Estimated by a model fitted to DFT

| formula | space group | case | method | remark | result |
|---|---|---|---|---|---|
| diamond cubic Si | - | Coᵢ-Nᵢ complex | estimated HSE06 hybrid DFT | - | binding energy Eb ((Coᵢ–Nᵢ)⁰ formed from Coᵢ⁺ + Nᵢ⁻, > 0 is attractive) 1.56 eV |
| wurtzite GaN | P6₃mc | Hf_Ga-In_Ga complex | surrogate HSE06 hybrid DFT | - | binding energy Eb (Fermi level at the valence band maximum, > 0 is attractive) 0.02 eV |
| InGaZnO₄ | P2/m | Na_Zn-Si_Zn complex, an ordered alloy | ML-HSE06 hybrid DFT | - | binding energy Eb (Fermi level at the conduction band minimum, > 0 is attractive) 0.9 eV |
| 2H-AlN | - | Ca_Al-Ta_Al complex | ML-HSE06 hybrid DFT | - | binding energy Eb ((Ca_Al–Ta_Al)²⁺ formed from Ca_Al⁰ + Ta_Al²⁺, > 0 is attractive) 0.37 eV |
| monoclinic HfO₂ | - | In_Hf-P_O complex | surrogate HSE06 hybrid DFT | shallow levels aren't counted | (4+/2+) CTL above the VBM 2.17 eV |
| 4H-SiC | P6₃mc | As_Si-W_C complex | surrogate HSE06 hybrid DFT | - | binding energy Eb (neutral defects, > 0 is attractive) 1.03 eV |
| BN | F-43m | Co migration by the interstitial mechanism, zinc-blende, charge +1 | ML-estimated r2SCAN meta-GGA | - | migration barrier 1.33 eV |
| wurtzite BeO | P63mc | Re on Be's site next to a vacancy of Be | ML-predicted HSE06 hybrid DFT | - | binding energy Eb ((Re_Be–V_Be)⁻ formed from Re_Be⁺ + V_Be²⁻, > 0 is attractive) 1.75 eV |
| β-Ga₂O₃ | C2/m | O_Ga-Re_Ga complex | ML-predicted HSE06 hybrid DFT | - | binding energy Eb ((O_Ga–Re_Ga)²⁻ formed from O_Ga²⁻ + Re_Ga⁰, > 0 is attractive) 1.61 eV |
| alpha-quartz SiO₂ | - | Re_Si-S_O complex | ML-HSE06 hybrid DFT | shallow levels aren't counted | (+/0) CTL above the VBM 4.27 eV |
| alpha-Al2O3 | R-3c | As on O's site next to interstitial Na | estimated HSE06 hybrid DFT | shallow levels aren't counted | (6+/5+) CTL above the VBM 0.11 eV |
| HfZrO4 | Pc | Al on Zr's site next to Re on Hf's site, an ordered alloy | surrogate HSE06 hybrid DFT | - | binding energy Eb ((Al_Zr–Re_Hf)³⁻ formed from Al_Zr⁻ + Re_Hf²⁻, > 0 is attractive) -0.09 eV |
| 2H-WS₂ | P6₃/mmc | C_S-Mn_W complex | ML-HSE06 hybrid DFT | - | binding energy Eb ((C_S–Mn_W)⁰ formed from C_S⁰ + Mn_W⁰, > 0 is attractive) 0.6 eV |
| AlAs | F-43m | oxygen diffusing interstitially, zinc-blende, charge state -2 | estimated HSE06 hybrid DFT | - | migration barrier 2.1 eV |
| C-type Y₂O₃ | - | Ni_Y-Cuᵢ complex | ML-HSE06 hybrid DFT | shallow levels aren't counted | (3+/2+) CTL above the VBM 0.31 eV |
| GeO₂ | P3₁21 | nitrogen diffusing interstitially, α-quartz, charge state 0 | ML-estimated HSE06 hybrid DFT | - | migration barrier 1.42 eV |